Estimated by a model fitted to DFT

[ML-predicted HSE06] diamond, O on C's site next to interstitial Cr (remark: shallow levels aren't counted): transition level above valence band (+1/0) = 2.48 eV
[ML-estimated HSE06] InGaZnO4 (P2/m), La_Ga substitutional defect with Ti on the Ga sublattice as its nearest neighbour, an ordered alloy (remark: shallow levels aren't counted): thermodynamic +2/+1 level above the valence band = 0.08 eV
[estimated HSE06] h-BN, nearest-neighbour pair of a single Na interstitial and Br on the N sublattice (remark: shallow levels aren't counted): +1/0 thermodynamic level (from VBM) = 4.94 eV
[estimated HSE06] wurtzite ZnO (P63mc), interstitial Ni next to interstitial vanadium (V, which isn't a vacancy) (remark: shallow levels aren't counted): (5+/4+) charge transition level above the VBM = 0.22 eV
[ML-predicted HSE06] rutile SnO2 (P42/mnm), Al substituting for Sn next to C replacing an O atom (remark: shallow levels aren't counted): location of ε(+5/+3) above the valence band edge = 1.67 eV
[ML-HSE06] zircon-type HfSiO4, Sr_Si-Zn_Si complex (remark: shallow levels aren't counted): E(+1/0) − E_VBM = 0.89 eV
[ML-estimated HSE06] wurtzite AlN, Hf substituting for Al in the first coordination shell of substitutional Fe on the Al site (remark: shallow levels aren't counted): (+1/0) level measured from the valence band maximum = 2.62 eV
[estimated HSE06] rutile GeO2 (P42/mnm), W_Ge substitution beside Sr on the Ge site (remark: shallow levels aren't counted): transition level above valence band (+1/0) = 0.74 eV
[ML-predicted HSE06] β-Ga2O3, Nb on Ga's site next to Sn on Ga's site (remark: shallow levels aren't counted): +3/+2 level, VBM-referenced = 2.46 eV
[ML-HSE06] β-Si3N4, substitutional magnesium on the silicon sublattice paired with zinc on the silicon site (remark: shallow levels aren't counted): -3/-4 charge-state transition energy above the VBM = 2.99 eV
[ML-estimated HSE06] Hf0.5Zr0.5O2 in hafnia's polar orthorhombic form, with Hf and Zr in alternate (001) planes, P_O substitution next to tellurium on the oxygen site (remark: shallow levels aren't counted): +3/+1 level, VBM-referenced = 2.52 eV
[ML-HSE06] wurtzite GaN, C_Ga-Se_N complex (remark: shallow levels aren't counted): transition level above valence band (+1/0) = 3.07 eV
[ML-estimated HSE06] zinc-blende BAs, W on the B sublattice and a vacancy left by a missing B atom on neighbouring sites (remark: shallow levels aren't counted): 0/-1 level, VBM-referenced = 1.26 eV
[ML-estimated HSE06] silicon, Cr_i interstitial paired with an O_i interstitial (remark: shallow levels aren't counted): transition level above valence band (+1/0) = 1.13 eV
[estimated hybrid DFT (HSE06)] magnesia (Fm-3m, cubic), O-site vacancy adjacent to vanadium at an interstitial site (remark: shallow levels aren't counted): transition level ε(1+/0) measured from the VBM = 5.55 eV
[ML-HSE06] cubic CeO2, P at a Ce site beside a Li_Ce substitution (remark: shallow levels aren't counted): ε(0/-2) − E_V = 1.42 eV